formula  space group  functional  remark  estimated band gap [eV]
NaSrNiSF11  R3  ML-HSE06  -  5.65
Rb2AgBr3  Pnma  ML-HSE06  -  3.94
In2GeS4  P-3m1  ML-G0W0 with spin-orbit coupling  -  1.29
Cd2ZnBeTe4  Pc  ML-HSE06  -  2.32
SrGdPtSe3  Cmcm  ML-HSE06  -  0.00
Ba2Au4In2Al  I4/mmm  ML-HSE06  -  0.00
HgReCl6  C2  ML-HSE06  -  2.61
Sc2(SO3)3  P6_3/m  ML-HSE06  -  5.23
Pr2HfS5  Pnma  ML-HSE06+D3  4f levels left out  1.89
BaIn2S2Se2  F222  ML-G0W0 with spin-orbit coupling  -  3.51
LaGa(TeO3)3  P1  ML-HSE06  -  4.57
Ba4DyO5  I4/m  ML-HSE06  4f levels left out  0.00